ML-r2SCAN meta-GGA predicts that the (100) surface plane of NH<sub>4</sub>GaBP<sub>2</sub>O<sub>8</sub>(OH) (P2<sub>1</sub>/c, #14) (from the bulk band edges) has an E<sub>vac</sub> − E<sub>VBM</sub> of 7.9 eV.